Values estimated by a neural network for known or invented materials (not simulated directly)

ML-r2SCAN run on KBaIrH₆ (F-43m, no. 216) finished: rigidity modulus = 15.8 GPa
ML-HSE06 run on C₆H₇BrO₄ (P2₁, no. 4) finished: high-frequency dielectric constant = 2.60
ML-r2SCAN run on CaRuSn₄ (Cmcm, no. 63) finished: estimated bandgap energy = 0.00 eV
ML-r2SCAN run on LuSi₃PtO (R-3, no. 148) finished: resistivity ρ at 300 K = 59 μΩ-cm
ML-PBEsol run on GeMn2B4 (Immm) finished: resistivity ρ at 300 K = 20.8 μΩ-cm
an ML model of a learned potential run on a-Si₀.₆₉Al₀.₁₇Sc₀.₁₄O₁.₈₄₅ finished: mass density = 2.42 g/cm³
ML-r2SCAN run on LiAuS (Pnma), (100) surface finished: ionization potential = 4.72 eV
ML-r2SCAN run on La₃NbSi₃ (Imm2, no. 44) finished: bulk modulus B0 = 71 GPa
ML-r2SCAN with HSE06 band edges run on β-Ga₂O₃(100) with a NbPd₃ overlayer (remark: this method failed a lab check) finished: φBn = 0.59 eV
ML-r2SCAN run on Ni₂PtGa₂ (P-3m1, no. 164) finished: free-carrier plasma frequency = 5.68 eV
ML-r2SCAN with HSE06 band edges run on YGa2 on diamond(110) (remark: this method failed a lab check) finished: φBn = 4.14 eV
ML-r2SCAN run on ErNiGe₃ (Cmmm, no. 65) finished: resistivity ρ at 300 K = 29.1 μΩ-cm
ML-r2SCAN+rVV10 run on Pt₃Sn(111) bonded to rutile-type RuO₂(101) (remark: this method failed a lab check) finished: interface separation energy = 1.76 J/m^2
ML-r2SCAN run on B₈Fe₅₇Si₂₇W₈ metallic glass (remark: a learned potential made the glass) finished: mass density = 7.80 g/cm³
ML-r2SCAN+rVV10 run on cubic PbSe(100) covered by cubic BaSe(100) (remark: this method failed a lab check) finished: work of separation per unit area = 0.65 J/m^2
an ML model of a dielectric-dependent hybrid + SOC run on LaGaO₃/AgNbO₃ grown on Ba₀.₅Pb₀.₅Hf₀.₇₅Sn₀.₂₅O₃(001) (remark: this method failed a lab check) finished: barrier height for holes going from LaGaO₃ to AgNbO₃ = -0.69 eV
ML-r2SCAN run on Ti₃Ag₁₀Pd₃Rh₅ (P-4m2, no. 115) finished: rigidity modulus = 51 GPa
ML-r2SCAN+rVV10 with HSE06 band edges run on C2/c PrNbO4(22-1) on P-3m1 SrZn2As2(10-11) (remark: 4f levels left out) finished: barrier height for holes going from PrNbO₄ to SrZn₂As₂ = -4.01 eV
ML-r2SCAN+rVV10 run on a-Ba₀.₅Ta₀.₂₅Hf₀.₂Al₀.₀₅OxNy (N/(N+O) = 0.14) (remark: a learned potential made the glass) finished: formation energy E_f = -3.04 eV/atom
ML-r2SCAN with HSE06 band edges run on BaSb₂B₂O₇ (R32, no. 155), Rh_Sb (remark: further charges may be stable) finished: charge-state transition level (0/−1) referenced to the VBM = 2.26 eV
ML-GW (G₀W₀@r2SCAN) run on Zn₂BiVO₆ (Cmc2₁, no. 36) finished: estimated bandgap energy = 4.72 eV
ML-r2SCAN+rVV10 run on a-As₆₃Ge₁₃Te₂₄ (remark: a learned potential made the glass) finished: E = 26.5 GPa
ML-r2SCAN+rVV10 with HSE06 band edges run on cubic SrMg(111)/tetragonal CdZnTe₂(100) [zincblende (110)] stack (remark: this method failed a lab check) finished: φBn = 0.45 eV
ML-r2SCAN+rVV10 with HSE06 band edges run on KSb (P2₁/c, no. 14), Si_Sb (remark: further charges may be stable) finished: charge-state transition level (0/−1) referenced to the VBM = 0.84 eV
ML-r2SCAN with HSE06 band edges run on Ba3Nb2O2(PO4)4 (P-1), interstitial H (remark: further charges may be stable) finished: charge-state transition level (0/−1) referenced to the VBM = 4.50 eV
ML-r2SCAN+rVV10 run on tetragonal BaHBr(001) covered by hexagonal Ba₄Ta₂O₉(0001) (remark: this method failed a lab check) finished: work of separation per unit area = 0.19 J/m^2
ML-r2SCAN run on Rh (Fm-3m), dilute Ta solute finished: solution energy E_sol (elemental solute reference) = -2.29 eV
ML-r2SCAN run on Ru2Te2SeS (P21) finished: effective mass of holes = 1.31 m₀
ML-r2SCAN+U+rVV10 run on ZnCl₄ (C2/c, no. 15) (remark: without LO-TO splitting) finished: highest Γ-point phonon frequency = 419 cm^-1
ML-r2SCAN run on GaNi₇SnGe₆Rh (P4/mmm, no. 123), (111)-oriented surface finished: surface energy = 1.07 J/m^2
ML-HSE06 run on Ga2Ge2O7 (P21/c), Al on Ge's site (remark: further charges may be stable) finished: charge-state transition level (0/−1) referenced to the VBM = 1.27 eV
ML-r2SCAN with HSE06 band edges run on Ag2Se (P43212), Br on Se's site (remark: further charges may be stable) finished: charge-state transition level (+1/0) referenced to the VBM = 0.88 eV